| Formula | Symmetry | System | Functional | Result |
|---|---|---|---|---|
| Nb2Co4P3 | P-62m | (21-31) surface | ML-RPBE | E_ads of OOH (RPBE) 2.23 eV |
| nickel(II) tungstate (010) | No. 13 | - | an ML model of the study of adsorption in HSE06 (starting from r²SCAN+rVV10's structures) | E_ads(O) from HSE06 3.59 eV |